| Formula | Theory | Remark | Result |
|---|---|---|---|
| In in Ni at 600 K | ML-DFT (r2SCAN) | - | grain boundary segregation free energy -0.74 eV |
| amorphous S52Sn25Ga12Al11 oxide | ML-r²SCAN+rVV10 | a learned potential made the glass | density 3.79 g/cc |